Neural-network predictions for possibly hypothetical materials:

CdS0.375Se0.5625Te0.0625/InP, strained to InAs (110) by ML-HSE06 + SOC (remark: this method failed a lab check) → hole barrier from the first layer into the second -0.51 eV